Machine-learning estimates for possibly hypothetical materials (not first-principles results):

ZnWN2 (space group P63/mmc), C on W's site
functional: ML-r2SCAN with HSE06 band edges
remark: further charges may be stable
(+1/0) level relative to the valence band maximum: 0.01 eV